Estimates, from a fitted model

ML-estimated bulk modulus B [GPa]
CuSi0.5C0.5O3: 52
La1.9Tb0.1O3: 116
W0.05Mo1.95Ga2C: 144
Mo1.25Pt0.75: 283
RuY: 118
TiCrGeC: 182
NiBi2Te: 50
Ba(NiSb3)4: 80